1. KRb₂Cs₃I₆ [R3c]: ML-r²SCAN+rVV10 hole effective mass 5 mₑ
2. CsRb₂TlSb₂Rh₂F₁₆ [P2/m]: ML-r²SCAN hole effective mass 16 mₑ
3. TaTiNdO₆ [Pna2₁]: ML-r²SCAN hole effective mass 4 mₑ
4. V₂Sm₂S₇ [Pma2]: ML-r²SCAN+U hole effective mass 2.6 mₑ
5. SnCsBrCl₂ [I4/mcm]: ML-r²SCAN+rVV10 hole effective mass 0.15 mₑ
6. HgNa2Br2Cl2 [C2/m]: ML-r²SCAN+rVV10 hole effective mass 2.2 mₑ
7. Sc(SO4)(OH) [Cmcm]: ML-r²SCAN hole effective mass 2.8 mₑ
8. MoLiF₇ [P2₁3]: ML-r²SCAN+U hole effective mass 31 mₑ